Surrogate-model predictions

[surrogate HSE06 hybrid DFT] 4H-silicon carbide (No. 186), Vac_{C}-mediated O_{C} diffusion, doubly negative: migration barrier = 3.87 eV
[surrogate HSE06 hybrid DFT] corundum (aluminum oxide), C_{Al}-Fe_{Al} complex: binding energy (positive = bound) for (C_{Al}-Fe_{Al})³⁺ from C_{Al}²⁺ + Fe_{Al}⁺ = 0.14 eV
[ML-HSE06 hybrid DFT] antiferrodistortive STO, Fe_{Ti}-In_{Ti} complex (remark: shallow levels aren't counted): triple acceptor level (2-/3-) above E_v = 3.22 eV
[ML-predicted HSE06 hybrid DFT] HfO2 (hafnia) (No. 29), Co_{i}-O_{i} complex (remark: shallow levels aren't counted): donor level (+/0) above E_v = 2 eV
[ML-predicted HSE06 hybrid DFT] beta-gallium(III) oxide (No. 12), Ge_{Ga}-P_{Ga} complex (remark: shallow levels aren't counted): transition level (3+/+) above E_v = 3.29 eV
[estimated HSE06 hybrid DFT] silicon-I, Ag_{Si}-Zn_{Si} complex (remark: shallow levels aren't counted): acceptor level (0/-) below E_c = 0.72 eV
[ML-predicted HSE06 hybrid DFT] cuprite copper(I) oxide (No. 224), Fe hopping between interstitial positions, triply positive: migration barrier = 0.41 eV
[ML-HSE06 hybrid DFT] InGaZnO4 (IGZO) (No. 10), Hf_{In}-Si_{Ga} complex, alloy in an ordered configuration: binding energy (positive = bound) for (Hf_{In}-Si_{Ga})²⁺ from Hf_{In}⁺ + Si_{Ga}⁺ = -0.13 eV
[ML-HSE06 hybrid DFT] zinc-blende aluminum arsenide (No. 216), O hopping between interstitial positions, doubly negative: migration barrier = 2.17 eV
[ML-estimated HSE06 hybrid DFT] wurtzite AlN (P63mc), Mn on Al's site next to Sn on Al's site: binding energy (positive = bound) for (Mn_{Al}-Sn_{Al})³⁺ from Mn_{Al}²⁺ + Sn_{Al}⁺ = -1.05 eV
[ML-HSE06 hybrid DFT] rock-salt magnesium oxide (No. 225), Co hopping between interstitial positions, doubly positive: migration barrier = 0.57 eV
[estimated HSE06 hybrid DFT] α-quartz SiO2 (P3221), As on Si's site next to interstitial Cu (remark: shallow levels aren't counted): double donor level (2+/+) below E_c = 5.53 eV
[ML-HSE06 hybrid DFT] Si2N2O (Cmc21), Sn on Si's site next to a vacancy of N (remark: shallow levels aren't counted): acceptor level (0/-) above E_v = 3.21 eV
[estimated HSE06 hybrid DFT] zircon-type hafnium silicate, Zn_{Hf}-Zr_{Si} complex (remark: shallow levels aren't counted): double acceptor level (-/2-) above E_v = 1.44 eV
[ML-estimated HSE06 hybrid DFT] ordered Hf0.5Zr0.5O2 (No. 7), Al_{Zr}-F_{i} complex, alloy in an ordered configuration: binding energy (positive = bound) for neutral pair from neutral constituents = 1.46 eV
[ML-estimated HSE06 hybrid DFT] rutile tin dioxide (No. 136), S_{O}-Vac_{Sn} complex (remark: shallow levels aren't counted): transition level (2+/-) above E_v = 2.28 eV
[ML-predicted HSE06 hybrid DFT] wurtzite zinc oxide (No. 186), Cu_{Zn}-Mn_{i} complex (remark: shallow levels aren't counted): double donor level (2+/+) above E_v = 1.34 eV
[surrogate HSE06 hybrid DFT] c-indium(III) oxide, F_{O}-Te_{O} complex: binding energy (positive = bound) for (F_{O}-Te_{O})⁷⁺ from F_{O}⁺ + Te_{O}⁶⁺ = -1.37 eV
[ML-estimated HSE06 hybrid DFT] wurtzite gallium nitride (No. 186), As_{Ga}-Si_{Ga} complex: binding energy (positive = bound) for (As_{Ga}-Si_{Ga})³⁺ from As_{Ga}²⁺ + Si_{Ga}⁺ = -0.96 eV
[surrogate HSE06 hybrid DFT] zinc-blende Si0.5Ge0.5, Ni_{Ge}-Sb_{Si} complex, alloy in an ordered configuration: binding energy (positive = bound) for neutral pair from neutral constituents = 1.29 eV
[ML-HSE06 hybrid DFT] alpha-germanium, Mg_{Ge}-Li_{i} complex: binding energy (positive = bound) for (Mg_{Ge}-Li_{i})⁻ from Mg_{Ge}²⁻ + Li_{i}⁺ = 0.71 eV
[ML-estimated HSE06 hybrid DFT] rhombohedral perovskite LAO, W_{Al}-Na_{i} complex: binding energy (positive = bound) for (W_{Al}-Na_{i})⁴⁺ from W_{Al}³⁺ + Na_{i}⁺ = -0.29 eV
[ML-r2SCAN meta-GGA] α-quartz germania (No. 152), Co hopping between interstitial positions, triply positive: migration barrier = 0.62 eV
[ML-predicted HSE06 hybrid DFT] beta-silicon nitride, Vac_{N}-O_{i} complex: binding energy (positive = bound) for (Vac_{N}-O_{i})²⁺ from Vac_{N}⁺ + O_{i}⁺ = 3.03 eV
[surrogate HSE06 hybrid DFT] hexagonal lanthana, Sc_{La}-Vac_{La} complex: binding energy (positive = bound) for E_F at midgap = 0.2 eV
[ML-estimated HSE06 hybrid DFT] tungstenite (tungsten disulfide) (No. 194), I_{S}-Sn_{W} complex (remark: shallow levels aren't counted): acceptor level (0/-) above E_v = 0.07 eV
[surrogate HSE06 hybrid DFT] BN (F-43m), Al on B's site next to interstitial Cr (remark: shallow levels aren't counted): double donor level (2+/+) above E_v = 2.28 eV
[ML-HSE06 hybrid DFT] zinc-blende GaP (F-43m), C on P's site next to La on Ga's site: binding energy (positive = bound) for (C_{P}-La_{Ga})⁰ from C_{P}⁻ + La_{Ga}⁰ + h⁺ = 0.43 eV
[estimated HSE06 hybrid DFT] cubic scandia, Zr_{Sc}-Ni_{i} complex: binding energy (positive = bound) for E_F at the CBM = 0.43 eV
[surrogate HSE06 hybrid DFT] ZrSiO4 (I41/amd), Be on Si's site next to Ga on Zr's site (remark: shallow levels aren't counted): acceptor level (0/-) below E_c = 5.32 eV
[ML-predicted HSE06 hybrid DFT] cubic gallium arsenide, As_{Ga}-Be_{Ga} complex: binding energy (positive = bound) for E_F at midgap = 0.33 eV
[ML-predicted HSE06 hybrid DFT] 2H-tungsten diselenide, N_{Se}-Fe_{i} complex: binding energy (positive = bound) for (N_{Se}-Fe_{i})⁺ from N_{Se}⁻ + Fe_{i}²⁺ = 1.32 eV